Calculated results with some random noise added

crystal; symmetry; system; method; remark; result
HfZrO4; Pc; Al on Hf's site next to La on Zr's site, an ordered alloy; approximate HSE06; "Al_Hf–La_Zr(0) can rearrange into a lower defect; the host may rearrange around Al_Hf–La_Zr(0); Al_Hf–La_Zr can rearrange into a lower defect"; transition level above valence band (0/-2) 1.71 eV
4H-SiC; -; diffusing P interstitials in the -1 charge state; approximate HSE06; -; rate-limiting migration barrier (within the (0 0 1) plane) 1.3 eV
monoclinic ZrO2; -; N in interstitial configuration, q = -3; approximate r2SCAN; The r2SCAN search in 96 sites also met a path whose top is at only about 1.2 eV; migration energy (within the (1 0 0) plane) 2.43 eV
α-quartz GeO2; P3121; Y on the Ge site; approximate HSE06; "Y_Ge can rearrange into a lower defect; the host may rearrange around Y_Ge(+1); the host may rearrange around Y_Ge(+2); a lower state of Y_Ge(+2) may be missing"; location of ε(+2/+1) above the valence band edge 0.59 eV
InGaZnO4; P2/m; complex of Al substituting for Zn and a V_In vacancy, an ordered alloy; approximate HSE06; "Al_Zn–v_In(0) can rearrange into a lower defect; Al_Zn–v_In can rearrange into a lower defect; the host may rearrange around v_In(0)"; E_B (neutral) 1.85 eV
α-Al2O3; -; one N atom in place of a host O atom with Zr occupying one Al site as its nearest neighbour; approximate HSE06; -; +1/0 level relative to the VBM 2.19 eV
m-HfO2; -; Ba_Hf-Y_Hf complex; approximate HSE06; "the host may rearrange around Ba_Hf–Y_Hf(+2); Ba_Hf–Y_Hf(0) has rearranged away from the named sites; the host may rearrange around Ba_Hf–Y_Hf(0)"; transition level below conduction band (+2/0) 5.12 eV
monoclinic Ga2O3; -; F on O's site next to S on O's site; approximate HSE06; "the host may rearrange around F_O–S_O(+5); F_O–S_O(+5) may not be converged; S_O(+4) may not be converged; the host may rearrange around S_O(+4)"; binding energy of the +5 complex -0.88 eV